Approximate values from a learned model for materials that may not exist (not simulated directly)

LiSr2Ca2N3 (C2/c), at 300 K; ML-r2SCAN; percent of lattice heat conduction due to interband phonon tunneling 12.3
manganese hexafluorozirconate (P-1), temp. 300 K; ML-r²SCAN+U; percent of lattice heat conduction due to interband phonon tunneling 31.5
PbBaCs2F6 (P21/c), temp. 300 K; ML-r2SCAN; percent of lattice heat conduction due to interband phonon tunneling 44.5
NaKRbBP2 (C2/m), temp. 300 K; ML-r2SCAN; percent of lattice heat conduction due to interband phonon tunneling 22.6